| formula | space group | system | functional | remark | result |
|---|---|---|---|---|---|
| Pb2CoLa6 | Fm-3m | - | ML-r2SCAN | without LO-TO splitting | top optical phonon 153 cm⁻¹ |
| RuPt3Ca2P4 | P4mm | - | ML-r2SCAN | - | energy of formation -0.93 eV per atom |
| HfNi2Ga contact on CdSe (000-1) | - | - | ML-r2SCAN with HSE06 band edges | this method failed a lab check | electron barrier 0.11 eV |
| CoAs3 | Im-3 | C_As | ML-HSE06 | further charges may be stable | transition level above valence band (0/-1) 0.02 eV |
| melt-quenched amorphous Si18.8La11.6Sc5.8O63.8 | - | - | an ML model of a learned potential | - | density 3.99 g/cm³ |
| NiAl (110)/Y2Si2O7 (110) (thortveitite structure) interface | - | - | ML-r2SCAN+rVV10 with HSE06 band edges | - | electron barrier 2.29 eV |
| amorphous Si93Ge7 oxide | - | - | ML-r2SCAN+rVV10 | a learned potential made the glass | Young's modulus 66 GPa |
| BiLaBa2O6 | C2/m | H_i, at the defect's most favorable μ limit | ML-r2SCAN with HSE06 band edges | further charges may be stable | formation energy with Fermi level in mid gap 0.27 eV |